These calculated values have been blurred a little, so none is exact

compound & space group & system & theory & result \\
\hline
monoclinic HfO2 & P21/c & In on Hf's site next to a vacancy of O & approximate HSE & binding energy (isolated defects minus complex) for In$_\text{Hf}^{-1}$ + v$_\text{O}^{-2}$ -> (In$_\text{Hf}$–v$_\text{O}$)$^{-3}$ 1.63 eV \\
4H-SiC & P6$_3$mc, no. 186 & vanadium-on-silicon substitution adjacent to a gallium-on-silicon substitution & approximate HSE & binding energy (isolated defects minus complex) for Ga$_\text{Si}^{-1}$ + vanadium$_\text{Si}^{0}$ -> (Ga$_\text{Si}$–vanadium$_\text{Si}$)$^{-1}$ -0.28 eV \\
wurtzite AlN & P6$_3$mc, no. 186 & (Zr$_\text{Al}$ + Hf$_\text{Al}$) complex & approximate HSE & binding energy (isolated defects minus complex) for Hf$_\text{Al}^{0}$ + Zr$_\text{Al}^{-1}$ -> (Hf$_\text{Al}$–Zr$_\text{Al}$)$^{-1}$ 1.54 eV \\
baddeleyite (ZrO$_2$) & - & (Mg$_\text{Zr}$ + Ga$_\text{Zr}$) complex & approximate HSE & binding energy (isolated defects minus complex) for Ga$_\text{Zr}^{-1}$ + Mg$_\text{Zr}^{-2}$ -> (Ga$_\text{Zr}$–Mg$_\text{Zr}$)$^{-3}$ -0.21 eV \\
quartz (SiO$_2$) & P3$_2$21, no. 154 & (S$_\text{O}$ + N$_\text{O}$) complex & approximate HSE & binding energy (isolated defects minus complex) for N$_\text{O}^{-1}$ + S$_\text{O}^{0}$ -> (N$_\text{O}$–S$_\text{O}$)$^{-1}$ 0.68 eV \\